Estimates, from a fitted model

# ML-estimated Debye temperature [kelvin]
SbSiPd: 290
ErPbCu₄ (F4̄3m): 260
Gd₆GaNi₀.₁Co₁.₉: 190
TaRh₂B₂ (Cc): 330
Lu₃MgGa₁₂: 260
TbSi₃Ni: 440
LuMgCr4: 350
BaPdP: 240
PdGe₄: 310
LaAl₄P₁₂: 450
YbPd₂As₂: 230
NbPbSe₂: 160
LaNi₀.₄₀₃₂Ru₀.₄₃₆₈Bi₂.₀₄: 180
RbRh₂S₃.₇₅Te₀.₂₅: 250
As0.85P0.15F5: 180
Te₂Pt₀.₅Au₀.₅: 190